These calculated values have been blurred a little, so none is exact.

For reference, the approximate r2SCAN metastable donor level (+1/0) above Ev for F incorporated on the O sublattice (F(O)) in hexagonal germania is about 3.85 eV.
Approximate HSE06 puts the interfacial segregation energy relative to bulk In0.25Ga0.75As for a substitutional Zn impurity (Ga or In site) at the In0.25Ga0.75As/GaAs(001) interface (1.56×10¹⁴ per cm²) at 0.0 eV.
Density functional theory with approximate r2SCAN+rVV10 with HSE06 band edges puts the valence band step from Mo0.5W0.5S2 to HfSSe for 1L-W0.5Mo0.5S2/1L-HfSSe (remark: this method failed a lab check: barrier for holes) at -0.05 eV.
The approximate r2SCAN+rVV10 with HSE06 band edges value of the valence band step from LaOF to Pb2ZrTiO6 for the Pb2ZrTiO6 (110) [perovskite (100)]/LaOF (001) interface is -0.1 eV.
At the approximate r2SCAN+rVV10 with HSE06 band edges level, the conduction band step from AlInP2 to La2O3 for the trigonal La2O3 (0001)/AlInP2 (100) [zincblende (110)] interface is about 0.53 eV.
